Note: every value here is a machine-learned estimate of the named method's result; none was calculated or measured. Some random noise has been added.

The surrogate r2SCAN interfacial work of separation for In(101) bonded to MoC(10-11) (tungsten carbide structure) with 7.3 atoms/nm² of O in between (remark: not checked against measurements) is 0.8 J/m2.
Evaluating the separation energy per unit area (after relaxation, impurity kept on the side that minimizes the energy) for the Pb(001)/anti-rutile-type Ti2N(111) interface after the addition of O at 10.4 atoms per nm² (remark: not checked against measurements) with surrogate r2SCAN gives 0.4 J/m2.
In the case of a layer of TiN(001) on a substrate of FeB-type TiB(210) with a sheet density of 6.4e14 N atoms per cm² sandwiched between them (remark: not checked against measurements), the relaxed interfacial work of separation from surrogate r2SCAN is about 0.1 J/m2.
Next is the interface between Ag(111) and W-ended tungsten carbide-type WC(0001) containing 5.9 atoms/nm² of Cl (remark: not checked against measurements), where surrogate r2SCAN puts the relaxed separation work at 0.2 J/m².
Property: separation energy per unit area (after relaxation, impurity kept on the side that minimizes the energy); system: Pd(111) deposited over 3.4e14 atoms/cm² of Cr on rock salt-type TiN(110) (remark: not checked against measurements); surrogate r2SCAN value: 3.5 J/m2.
The value we adopt for the surrogate r2SCAN relaxed separation energy per unit area of the Fe(110)-on-BaO-ended BaTiO3(001) (cubic perovskite structure) interface carrying Cl at a dose of 6.3e14 cm^-2 (remark: not checked against measurements) is 0.3 J/m².
Density functional theory with surrogate r2SCAN puts the relaxed work of separation (impurity left on the energetically preferred surface) for Nb(110) in contact with ζ-Fe2N-type V2C(111) across an interface containing Cl at a coverage of 0.33 ML (remark: not checked against measurements) at 1.7 J/m2.
